Properties predicted by machine learning for possibly hypothetical materials:

Formula	Space group	Method	Estimated energy gap [eV]
tetragonal CaV2As2	I4/mmm, tetragonal	ML-r2SCAN meta-GGA	0.00
La4V3Ga4O3	P63/mmc	ML-r2SCAN meta-GGA	0.00